ML-r²SCAN predicts that La2Pd4In5 (#69) has an interband ε2 (0.75 eV) of 45.9.
ML-r²SCAN gives Hf3Rh4Zn (P4/mmm) an interband ε2 (0.75 eV) of 28.8.
ML-r²SCAN gives Mg6Ga3Cu6AgIr2 (#166) an interband ε2 (0.75 eV) of 63.
ML-r²SCAN predicts that YPt5Si (P4/mmm) has an interband ε2 (0.75 eV) of 13.6.
ML-r²SCAN gives Ba4AlInSiAu7 (P-4m2) an interband ε2 (0.75 eV) of 36.6.
ML-r²SCAN+rVV10 predicts that Y6BiTe2O3 (#12) has an interband ε2 (0.75 eV) of 19.5.
ML-r²SCAN predicts that MgCoRhSi (F-43m) has an interband ε2 (0.75 eV) of 23.9.
ML-r²SCAN predicts that ScZn2Cu2Pd14 (#8) has an interband ε2 (0.75 eV) of 60.
ML-r²SCAN gives Ga3Ge3PdPtC2 (#6) an interband ε2 (0.75 eV) of 16.3.
ML-r²SCAN predicts that Ba15Y2Bi4O16 (#13) has an interband ε2 (0.75 eV) of 1.20.
ML-r²SCAN gives Ca2Y2Rh3 (#166) an interband ε2 (0.75 eV) of 47.4.
ML-r²SCAN gives Lu2Ag5Ga (#63) an interband ε2 (0.75 eV) of 64.
ML-r²SCAN gives Zr2Zn3Co2Sn4Au12 (#10) an interband ε2 (0.75 eV) of 66.
ML-r²SCAN gives Ba2Pd6CuSb (C2/m) an interband ε2 (0.75 eV) of 25.9.
ML-r²SCAN gives Cu3Rh2Au3 (#90) an interband ε2 (0.75 eV) of 63.
ML-r²SCAN gives Mg6YS8 (#225) an interband ε2 (0.75 eV) of 5.4.
ML-r²SCAN gives Cs5In8Ni12O40 (#47) an interband ε2 (0.75 eV) of 3.67.
ML-r²SCAN gives Ti4BGa5 (P4/mmm) an interband ε2 (0.75 eV) of 29.8.
ML-r²SCAN predicts that Fe5NiPt4 (#123) has an interband ε2 (0.75 eV) of 20.9.
ML-r²SCAN gives SrVRuAs2 (#1) an interband ε2 (0.75 eV) of 20.6.
ML-r²SCAN gives Y2LuZr3NbN8 (#166) an interband ε2 (0.75 eV) of 7.9.
ML-r²SCAN gives Y2RuIrZn (#44) an interband ε2 (0.75 eV) of 40.6.
ML-r²SCAN gives PtZn5Ga6 (C2/m) an interband ε2 (0.75 eV) of 72.
ML-r²SCAN gives Mg3Pd4Si (#139) an interband ε2 (0.75 eV) of 28.2.
ML-r²SCAN predicts that LaRh2Ga5 (#71) has an interband ε2 (0.75 eV) of 42.2.
ML-r²SCAN gives Hf6C2ON3 (#12) an interband ε2 (0.75 eV) of 58.
ML-r²SCAN gives Al3ZnIn2Ga3Pt6 (#65) an interband ε2 (0.75 eV) of 47.5.
ML-r²SCAN gives W3Al2Si4 (#5) an interband ε2 (0.75 eV) of 10.4.
ML-r²SCAN gives Ca2PtZn5 (#63) an interband ε2 (0.75 eV) of 73.
ML-r²SCAN gives Mg3Si3Ag4Ru (#71) an interband ε2 (0.75 eV) of 31.7.
ML-r²SCAN gives Y3ZnHf2Ga3 (P-62m) an interband ε2 (0.75 eV) of 34.5.
ML-r²SCAN gives Ba12La4ZnGe32Ir3 (P1) an interband ε2 (0.75 eV) of 30.3.